Surrogate-model predictions

Q: What does estimated HSE06 give for La on Zr's site next to P on Hf's site in HfZrO4 in Pc (an ordered alloy) (remark: shallow levels aren't counted)?
A: The energy of the 0/-2 transition below the conduction band bottom is 1.11 eV.

Task: estimate the ML-HSE06 result for Ag at a site normally held by Si in the first coordination shell of one Al atom in place of a host Si atom in 4H-SiC in P63mc (remark: shallow levels aren't counted).
Answer: charge transition level (-3/-4) below the conduction band minimum 0.15 eV